## Cd2SeTe(001) contacted by TaMoN
ML-r²SCAN results
interfacial energy: 0.12 J/m2

## ScRh on AlP(001)
ML-r²SCAN results
interfacial energy: 0.62 J/m2

## MoRh3 on Ge(110)
ML-r²SCAN results
interfacial energy: 0.22 J/m2

## Hf5Si3 on Si(110), with segregated Sb
ML-r²SCAN results
interfacial energy: 1.04 J/m2

## In2AsP(110) contacted by Zr2Pd
ML-r²SCAN results
interfacial energy: -0.67 J/m2

## 6H-SiC(000-1) contacted by HfSi2
ML-r²SCAN results
interfacial energy: 1.72 J/m2

## BePd on H-terminated diamond(111)
ML-r²SCAN results
interfacial energy: 0.40 J/m2

## In2AsP(001) contacted by Sb
ML-r²SCAN results
interfacial energy: 0.53 J/m2

## AlGaN2(000-1) contacted by ScGa
ML-r²SCAN results
interfacial energy: -0.17 J/m2

## AlN(0001) contacted by HfRh3
ML-r²SCAN results
interfacial energy: 2.02 J/m2

## BAs(001) contacted by Nb3Ga2
ML-r²SCAN results
interfacial energy: 1.17 J/m2

## AlGaAs2(110) contacted by BaGe6
ML-r²SCAN results
interfacial energy: 0.01 J/m2

## β-Ga2O3(001) contacted by TaPt3
ML-r²SCAN results
interfacial energy: 1.58 J/m2

## ZnS(110) contacted by Rh2Ge
ML-r²SCAN results
interfacial energy: 1.22 J/m2

## GaN(0001) contacted by Y3Ge5
ML-r²SCAN results
interfacial energy: 0.81 J/m2

## c-BN(001) contacted by ScIr
ML-r²SCAN results
interfacial energy: 3.01 J/m2

## 3C-SiC(100) contacted by TiC
ML-r²SCAN results
interfacial energy: 1.98 J/m2

## AlGaN2(10-10) contacted by HfOs
ML-r²SCAN results
interfacial energy: 1.01 J/m2

## Cd2SeTe(001) contacted by Rh2Si
ML-r²SCAN results
interfacial energy: 1.16 J/m2

## ZnTe(110) contacted by ZrNi
ML-r²SCAN results
interfacial energy: 0.29 J/m2

## α-Ga2O3(11-20) contacted by TaPt3
ML-r²SCAN results
interfacial energy: 0.99 J/m2

## Si(111) contacted by TiRh3, with Hf segregation
ML-r²SCAN results
interfacial energy: -1.24 J/m2

## InGaAs2(110) contacted by ScSe
ML-r²SCAN results
interfacial energy: 0.10 J/m2